Estimates from a network trained on simulations for possibly hypothetical materials (not first-principles results).

With ML-r²SCAN+rVV10, we obtain for a-W0.47Te0.47Si0.06O2.47 (remark: a learned potential made the glass) a Young's modulus of elasticity of 45 GPa.

With ML-r2SCAN, we obtain for InGa3O6 [C2/c] a valence-band hole effective mass of 4 m_0.

With ML-r²SCAN+rVV10 with HSE06 band edges, we obtain for an YH2(110) (Fm-3m) contact to SrCuAs(10-12) (P63/mmc) (remark: this method failed a lab check) an n-type Schottky barrier height of 0.3 eV.

Calculations on Mg(0001)/LaInO3(100) with ML-r²SCAN+rVV10 (remark: this method failed a lab check) yield an ideal work of separation (W_sep) of 1.7 J/m^2.

Calculations on KOsOCl4 [C2/m] with ML-r²SCAN+rVV10 yield a modulus of rigidity of 15 GPa.

Calculations on the β-AlGa0.5In0.5O3–β-Ga1.25Al0.75O3 heterointerface, coherently strained to (−201)-oriented β-Al0.25Ga1.75O3 with an ML model of a dielectric-dependent hybrid+SOC (remark: this method failed a lab check) yield a conduction band offset of β-Al0.75Ga1.25O3 with respect to β-AlIn0.5Ga0.5O3 of 0.3 eV.

With ML-LDA, we obtain for BeZrN2 [I41/amd] an incompressibility of 226 GPa.

With ML-r2SCAN, we obtain for SrIr4In [F-43m] a plasma energy of 3.5 eV.